Lu₂Cu(SO₄)₂(UO₃)₂ (P-1, No. 2), (10-1) surface, from the bulk band edges; ML-r2SCAN meta-GGA; ionization potential 5.98 eV
sphalerite ZnTe, (211) surface, from the bulk band edges; ML-r²SCAN+rVV10; ionization potential 5.47 eV
ordered Ta₀.₅Nb₀.₅O₂ (I4₁, No. 80), (100) surface, from the bulk band edges; ML-HSE06 hybrid DFT; ionization potential 4.63 eV
K₂Rh₂NpS₆ (C2/m, No. 12), (001) surface, from the bulk band edges; ML-r2SCAN meta-GGA; ionization potential 2.09 eV